Predictions of a model fitted to DFT for known or invented materials.

When a RhGa gate electrode on amorphous HfO$_2$ is calculated with ML-DFT-r2SCAN (remark: a learned potential made the glass; this method failed a lab check), the effective work function is 4.17 eV.

We ran ML-DFT-r2SCAN on a Sc$_3$Pb gate electrode on amorphous HfO$_2$ (remark: a learned potential made the glass; this method failed a lab check) and found that its effective work function is 3.31 eV.

We ran ML-DFT-r2SCAN on a Ta$_3$V gate electrode on amorphous HfO$_2$, with 7 interfacial O atoms per nm² (remark: a learned potential made the glass; this method failed a lab check) and found that its effective work function is 3.98 eV.

We ran ML-DFT-r2SCAN on a Bi$_3$Rh gate electrode on amorphous ZrO$_2$ (remark: a learned potential made the glass; this method failed a lab check) and found that its effective work function is 4.33 eV.